Values estimated by a neural network for possibly hypothetical materials (not calculations).

ML-HSE06 run on Nd3Mo4H3S2O24 (Cm) finished: electronic contribution to the dielectric constant = 3.13
ML-r2SCAN run on monoclinic Sc2ZnZrO6 (P21/c) finished: r2SCAN electronic dielectric constant = 4.69
ML-r2SCAN and r2SCAN+rVV10 run on C19H16N2O2S (Cm) finished: electronic contribution to the dielectric constant = 3.09
ML-PBE0 run on CsNa2LiSi4O10 (C2/m) finished: electronic contribution to the dielectric constant = 2.29
ML-r2SCAN+U and HSE06 run on β-HgB4O7 finished: electronic contribution to the dielectric constant = 3.62
ML-r2SCAN run on triclinic C21H24O11 (P1) finished: r2SCAN electronic dielectric constant = 2.57
ML-HSE06 run on triclinic B2O3NH3 (P1) finished: electronic contribution to the dielectric constant = 2.56
ML-r2SCAN and HSE06 run on monoclinic Ag2PdF8 (P21/c) finished: electronic contribution to the dielectric constant = 3.47